Surrogate-model predictions

Fm-3m AcH2(110) on Pm-3m SrTl(100)
functional: ML-predicted r2SCAN+rVV10
ideal work of separation (W_sep): 1.25 J/m2

Hf₃Ge₂(100)/Ru(0001) interface
functional: ML-predicted r2SCAN+rVV10
ideal work of separation (W_sep): 4.15 J/m2

YbIn(100)/SrS(100) interface
functional: ML-predicted r2SCAN+rVV10
remark: this method failed a lab check: work of separation
ideal work of separation (W_sep): 0.7 J/m2

LaRu₂(100)/PaAs₂(001) interface
functional: ML-predicted r2SCAN+rVV10
ideal work of separation (W_sep): 3.16 J/m2

P-4m2 InGaSb2(100) [zincblende (110)] on I4/mmm Bi2O2Se(101)
functional: ML-predicted r2SCAN+rVV10
ideal work of separation (W_sep): 0.27 J/m2

Li(110)/CuAl₂(211) interface
functional: ML-predicted r2SCAN+rVV10
ideal work of separation (W_sep): 1.87 J/m2

AuSn₄(001)/Ti₃Al(0001) interface
functional: ML-predicted r2SCAN+rVV10
ideal work of separation (W_sep): 2.62 J/m2

TiN(100)/ThP(100) interface
functional: ML-predicted r2SCAN+rVV10
ideal work of separation (W_sep): 1.17 J/m2

Ru(0001) on top of WC-terminated W₂C(110)
functional: ML-predicted r2SCAN+rVV10
remark: this method has passed no lab check, and failed one on pairs that react
separation work: 4.85 J/m2

Ag(001) on top of Mg-terminated KMgF₃(001)
functional: ML-predicted r2SCAN+rVV10
remark: this method failed a lab check: a work of adhesion's change between two substrates
separation work: 0.47 J/m2

BAsO₄(100)/NiO(100) interface
functional: ML-predicted r2SCAN+rVV10
ideal work of separation (W_sep): 0.77 J/m2

Fm-3m Al(110) on R-3c Zr3O(10-11)
functional: ML-predicted r2SCAN+rVV10
ideal work of separation (W_sep): 3.11 J/m2

ZrC(100)/SrBi₂O₄(100) interface
functional: ML-predicted r2SCAN+rVV10
remark: this method failed a lab check: work of separation
ideal work of separation (W_sep): 0.55 J/m2

CuSe₂(101)/ZrN(100) interface
functional: ML-predicted r2SCAN+rVV10
ideal work of separation (W_sep): 1.95 J/m2

ScPd₃(110)/BaO(100) interface
functional: ML-predicted r2SCAN+rVV10
remark: this method failed a lab check: work of separation
ideal work of separation (W_sep): 1.74 J/m2

cubic NbN(100)/CuInS₂(110) interface
functional: ML-predicted r2SCAN+rVV10
remark: this method failed a lab check: work of separation
ideal work of separation (W_sep): 1.16 J/m2

Mo₂C(010)/ScTaO₄(010) interface
functional: ML-predicted r2SCAN+rVV10
remark: this method failed a lab check: work of separation
ideal work of separation (W_sep): 2.54 J/m2

PdGe(011)/Nb₃Au(100) interface
functional: ML-predicted r2SCAN+rVV10
ideal work of separation (W_sep): 3.18 J/m2

I4/mmm MoSi2(110) on F-43m GaSb(111)A
functional: ML-predicted r2SCAN+rVV10
remark: this method failed a lab check: work of separation
ideal work of separation (W_sep): 1.63 J/m2

cubic HfO₂(110)/Na₃As(0001) interface
functional: ML-predicted r2SCAN+rVV10
ideal work of separation (W_sep): 0.75 J/m2

CuAl₂(101)/LaRhO₃(001) interface
functional: ML-predicted r2SCAN+rVV10
remark: this method failed a lab check: work of separation
ideal work of separation (W_sep): 3.25 J/m2

Cs(110)/PtSn(101̄1) interface
functional: ML-predicted r2SCAN+rVV10
ideal work of separation (W_sep): 1.17 J/m2

RuO₂(100)/Nb₃Te₄(101̄0) interface
functional: ML-predicted r2SCAN+rVV10
ideal work of separation (W_sep): 1.76 J/m2

SrMoO₄(101)/rhombohedral Ga₂O₃(011̄2) interface
functional: ML-predicted r2SCAN+rVV10
ideal work of separation (W_sep): 0.99 J/m2